Estimates, from a fitted model

Table. ML-estimated thermal conductivity [W/(m K)].
monoclinic SrMgSi₂O₆ (C2/c) 4.42
LiCaBi 2.63
K0.55Ag0.4Tl0.75In0.25Se2 0.378
BeAs 12.6
Ta₂N₀.₆₀₂Br₀.₂₅₈ 11.3
MnFe(SbS3)2 1.33
Re₃S₄Cl 2.32
AlS 11.6
Cu₃NbS₃.₂₆Se₀.₇₄ 2.90
SnSe₁.₉₉S₀.₀₁ 5.1
BaAg2V2MnS8 0.70
Cr₂CdTe₄ 2.19
Li₅SiN₃ 6.0
Ta₄V₄Pd 21.9
Cd₀.₉₄Ce₀.₀₆Se 3.07
RbAg5Te3 (P42/mnm) 0.190
Eu₅Al₂Sb₆ 1.25
CeMo₄P₁₂ 7.2
AsPZr2 14.1
CrOF 8.3
K5Te2ICl12 0.466
KY(MoO₄)₂ 3.06
Lu4Ge3S12 1.84
AsClO 2.03